Within ML-hybrid DFT (HSE06), CaTh(AlO3)2 in Pmc21, orthorhombic (remark: without LO-TO splitting) is found to have a maximum zone-center phonon frequency (no LO-TO splitting) of 785 cm⁻¹.

Within ML-DFT (r2SCAN), Rh3Sb in I-42d, tetragonal (remark: without LO-TO splitting) is found to have a maximum zone-center phonon frequency (no LO-TO splitting) of 227 cm⁻¹.

Within ML-r²SCAN+rVV10, MgCo2F3 in Pnma, orthorhombic (remark: without LO-TO splitting) is found to have a maximum zone-center phonon frequency (no LO-TO splitting) of 479 cm⁻¹.

Cd2W3Se3S5 in R3m, rhombohedral was studied in ML-r²SCAN+rVV10 (remark: without LO-TO splitting), where its maximum zone-center phonon frequency (no LO-TO splitting) equals 424 cm⁻¹.

Within ML-r²SCANh, Na3YI2Br4 in C2221, orthorhombic (remark: without LO-TO splitting) is found to have a maximum zone-center phonon frequency (no LO-TO splitting) of 216 cm⁻¹.

BaHo2S4 in Pnma, orthorhombic was studied in ML-r²SCAN+rVV10 (remark: without LO-TO splitting), where its maximum zone-center phonon frequency (no LO-TO splitting) equals 333 cm⁻¹.

Within ML-DFT (r2SCAN), lithium pyroarsenate in Cmmm, orthorhombic (remark: without LO-TO splitting) is found to have a maximum zone-center phonon frequency (no LO-TO splitting) of 914 cm⁻¹.

Ir2(SeO3)F2 in Pnma, orthorhombic was studied in ML-r²SCAN+U (remark: without LO-TO splitting), where its maximum zone-center phonon frequency (no LO-TO splitting) equals 781 cm⁻¹.

Within ML-r²SCANh, Ag2CdGeSe4 in I-42m, tetragonal (remark: without LO-TO splitting) is found to have a maximum zone-center phonon frequency (no LO-TO splitting) of 271 cm⁻¹.

Within ML-r²SCAN+rVV10, Cs2NiTeS2 in P21/m, monoclinic (remark: without LO-TO splitting) is found to have a maximum zone-center phonon frequency (no LO-TO splitting) of 428 cm⁻¹.

Within ML-r²SCANh, RbAuS in Cmcm, orthorhombic (remark: without LO-TO splitting) is found to have a maximum zone-center phonon frequency (no LO-TO splitting) of 333 cm⁻¹.

Bi4Ge3Se6S6 in R3c was studied in ML-DFT (r2SCAN) (remark: without LO-TO splitting), where its maximum zone-center phonon frequency (no LO-TO splitting) equals 357 cm⁻¹.